ML estimates for known or invented materials (not simulated directly)

With ML-r2SCAN+rVV10, we obtain for In4Ni6Sb7As3 (space group P21/m) a sound velocity v<sub>T</sub> (shear mode) of 2.18 km s⁻¹.

Calculations on GaCuScO<sub>4</sub> (space group Imma, No. 74) with ML-r²SCAN yield a sound velocity v<sub>T</sub> (shear mode) of 3.67 km s⁻¹.

With ML-r²SCAN, we obtain for Ti<sub>8</sub>Se (space group Pmma, No. 51) a sound velocity v<sub>T</sub> (shear mode) of 3.09 km s⁻¹.

With ML-r²SCAN, we obtain for MnAlAs (space group I4mm) a sound velocity v<sub>T</sub> (shear mode) of 2.99 km s⁻¹.